CuZnO2 in Pna2_1, #33 was studied in ML-DFT-r2SCAN, where its strongest infrared line's intensity equals 432 km/mol. Zr5CuAlTe2 in Cmc2_1, #36 was studied in ML-r²SCAN+rVV10, where its interband ε2 (3 eV) equals 12.5. TlCsGa2Br8 in R-3, #148 was studied in ML-r²SCAN+rVV10, where its predicted least direct gap with spin-orbit coupling equals 3.86 eV. Within ML-DFT-r2SCAN, RhIrZn2 in I4/mmm, #139 is found to have a daylight through a 10 nm film of 28.6 %.